Estimates, from a fitted model

# ML-estimated direct gap [eV]; ML-estimated atomic volume Ω [Å³]; ML-estimated thermal conductivity [W/mK]; ML-estimated linear thermal expansion coefficient [10⁻⁶/K]
CdSiAg2Se4 2.07 25.0 0.430 6.4
ZnAl0.7Ga1.3O4 [Fd-3m, no. 227] 5.55 10.02 8.2 7.3
Mo0.95Sc0.05S2 1.63 17.77 49.7 8.0
CsTaO3 4.35 17.42 3.24 13.1
SrNb3Fe3Cl2O16 2.50 14.36 2.37 9.0
Nd2RuMgO6 1.12 11.98 3.06 9.2
Ge0.85Sn0.15 0.45 24.1 5.2 6.8
AgPO2 3.70 13.95 1.28 19.0